Rough figures, taken from calculations and perturbed at random

crystal	system	theory	binding energy evaluated at mid-gap [eV]
polar orthorhombic HfO2	La in place of one Hf atom beside a F atom occupying an O site	approximate HSE06	0.32